lanthanum gallium silicide La$_5$Ga$_2$Si in I4/mcm, No. 140, (001)-oriented surface
functional: ML-r2SCAN meta-GGA
workfunction: 3.22 eV